Surrogate-model predictions for materials that may not exist (not simulated directly):

According to ML-r2SCAN, Fe₇₁Hf₂₁Ni₈ metallic glass (remark: a learned potential made the glass) has a volumetric mass density of 9.94 g cm⁻³.
At the ML-r²SCAN+U and HSE06 level, FeBi₂CaO₆ (space group R3) shows a low-frequency dielectric constant of 32.3.
According to ML-HSE06+SOC, the Al₀.₃₇₅Ga₀.₆₂₅As₀.₃₁₂₅P₀.₃₇₅Sb₀.₃₁₂₅/Ge heterojunction, coherently strained to (001)-oriented Si₀.₃₁₂₅Ge₀.₆₈₇₅ (remark: this method failed a lab check) has a VBO (Al₀.₃₇₅Ga₀.₆₂₅As₀.₃₁₂₅P₀.₃₇₅Sb₀.₃₁₂₅ relative to Ge) of -0.47 eV.
According to ML-r2SCAN, the MgCu₂/GaAs(001) metal-semiconductor junction has an interfacial energy σ of 0.54 J/m².
According to ML-r2SCAN, the Cu₂RaBaO₄ (102) surface (space group P4/mmm) has an E_vac − E_VBM of 3.86 eV.
According to ML-r²SCAN with HSE06's shift, amorphous Zr59N15Zn13P13 oxide (remark: a learned potential made the glass; this method failed a lab check) has an estimated optical gap E_opt from Tauc extrapolation of 4.57 eV.
At the ML-r²SCAN+rVV10 level, GeO₂(101̄0) (P3₁21) on a Ca₄P₂O(001) (I4/mmm) substrate (remark: this method failed a lab check) shows a W_sep of 2.23 J/m².
According to ML-r2SCAN, a-ZrO₂ with a MoMg overlayer (remark: a learned potential made the glass; this method failed a lab check) has an effective work function of 3.57 eV.
According to ML-r2SCAN, Ir₁₂HgGa₂TiSc₂ (space group P4/mmm) has a plasma frequency of 4.32 eV.
According to ML-r²SCAN+rVV10 with HSE06 band edges, a CuS(0001) (P6₃/mmc) contact to Al₂O₃(112̄3) (R3̄c), fit 2 (remark: this method failed a lab check) has an n-SBH of 4.78 eV.
According to ML-HSE06+SOC, the GaAs₀.₅P₀.₅/Al₀.₆₈₇₅Ga₀.₃₁₂₅As heterojunction, coherently strained to (110)-oriented GaAs (remark: this method failed a lab check) has a CBO (Al₀.₆₈₇₅Ga₀.₃₁₂₅As relative to GaAs₀.₅P₀.₅) of 0.08 eV.
At the ML-r²SCAN on a learned potential's paths level, Ca migration by the vacancy mechanism in CaMoO4 (space group I41/a) (charge: 2, path: the easiest) shows a migration energy barrier of 1.96 eV.
According to ML-r²SCAN+rVV10, Cu₃Th₃O (space group Fd3̄m) has a ΔH_f of -0.89 eV per atom.
At the ML-r²SCAN+U level, Bi₈Fe₁₅InO₃₅ (space group P1) shows a K_0 of 104 GPa.
According to ML-HSE06, O_{Cl} in ScLuCl₄ (space group P3̄m1) (remark: further charges may be stable) has an acceptor ionization energy (-/0) of 0.58 eV.
According to ML-r²SCAN+rVV10, the Ba₅Sb₃ (101̄0) surface (space group P6₃/mcm) has a surface energy of 0.59 J/m².